# Machine-learning estimates (not first-principles results)

Formula & Method & Remark & Work of adhesion W$_{ad}$ (at most 2γ_metal) [J/m2] \\
\hline
Ni(111) on GaPO$_{4}$(01$\bar{1}$2) & ML-r2SCAN+rVV10 & this method failed a lab check & 1.11 \\
Rh(001) on NbN(110) & ML-r2SCAN+rVV10 & this method failed a lab check & 4.35 \\
Sn(100) on KBr(110) & ML-r2SCAN+rVV10 & this method failed a lab check & 0.285 \\
Tl(0001) on PdSi(011) & ML-r2SCAN+rVV10 & this method failed a lab check & 0.92 \\
Pt(001) on BaO-terminated BaTiO$_{3}$(001) & ML-r2SCAN+rVV10 & this method failed a lab check & 1.02 \\
Ni(001) on N-ended Ta2N(−12−11) (ε-Fe2N structure) & ML-r2SCAN+rVV10 & this method failed a lab check & 3.99 \\
Mo(110) on W$_{2}$B(101) & ML-r2SCAN+rVV10 & this method failed a lab check & 5.5 \\
Pd(001) on ZnF$_{2}$(110) & ML-r2SCAN+rVV10 & this method failed a lab check & 0.79 \\
Ta(110) on Si$_{2}$N$_{2}$O(010) & ML-r2SCAN+rVV10 & this method failed a lab check & 3.09 \\
Li(110) on polar orthorhombic hafnia-type ZrO$_{2}$(100) & ML-r2SCAN+rVV10 & this method failed a lab check & 1.13 \\
Sn(100) on Bi$_{2}$O$_{3}$(010) & ML-r2SCAN+rVV10 & this method failed a lab check & 0.50 \\
Cu$_{3}$Au(111) on Ga-terminated Ti$_{2}$GaC(0001) & ML-r2SCAN+rVV10 & this method failed a lab check & 2.89 \\
Re(0001) on SrO-ended SrTiO3(001) (cubic perovskite structure) & ML-r2SCAN+rVV10 & this method failed a lab check & 0.95 \\
Al(001) on Al-terminated Nb$_{2}$AlC(0001) & ML-r2SCAN+rVV10 & this method failed a lab check & 2.42 \\
CoAl(110) on CdF$_{2}$(111) & ML-r2SCAN+rVV10 & this method failed a lab check & 1.01 \\
CuAu(101) on VN(110) (rock salt structure) & ML-r2SCAN+rVV10 & this method failed a lab check & 2.42 \\
Ag(111) on MoC(10$\bar{1}$1) & ML-r2SCAN+rVV10 & this method failed a lab check & 2.33 \\
Sc(0001) on Al-ended AlB2(0001) (aluminium diboride structure) & ML-r2SCAN+rVV10 & this method failed a lab check & 3.22 \\
RuAl(110) on IrSi(010) & ML-r2SCAN+rVV10 & this method failed a lab check & 4.24 \\
V(110) on LaAlO$_{3}$(11$\bar{2}$0) & ML-r2SCAN+rVV10 & this method failed a lab check & 2.43 \\
Ru(0001) on Co-terminated CoSi(111) & ML-r2SCAN+rVV10 & this method failed a lab check & 4.30 \\
Ba(110) on MgAl$_{2}$O$_{4}$(001) & ML-r2SCAN+rVV10 & this method failed a lab check & 0.54 \\
Cr(110) on MoN(10$\bar{1}$0) & ML-r2SCAN+rVV10 & this method failed a lab check & 3.72 \\
Ir(111) on RuO$_{2}$(110) & ML-r2SCAN+rVV10 & this method failed a lab check & 2.07 \\
NiAl(110) on LiYF$_{4}$(112) & ML-r2SCAN+rVV10 & this method failed a lab check & 0.459 \\
Cu(001) on Sn-terminated SrSnO$_{3}$(010) & ML-r2SCAN+rVV10 & this method failed a lab check & 1.74 \\
In(101) on CoO-terminated PtCoO$_{2}$(01$\bar{1}$1) & ML-r2SCAN+rVV10 & this method failed a lab check & 1.03 \\
Ir(111) on YB6(111) (calcium hexaboride structure) & ML-r2SCAN+rVV10 & this method failed a lab check & 3.03 \\
CuZn(110) on MgAl2O4(001) (spinel structure) & ML-r2SCAN+rVV10 & this method failed a lab check & 0.58 \\
Au(111) on YSi(010) & ML-r2SCAN+rVV10 & this method failed a lab check & 2.37 \\
NiAl(110) on MoN(10−11) (δ-MoN structure) & ML-r2SCAN+rVV10 & this method failed a lab check & 3.05 \\
La(111) on BaSO4(100) (baryte structure) & ML-r2SCAN+rVV10 & this method failed a lab check & 0.74 \\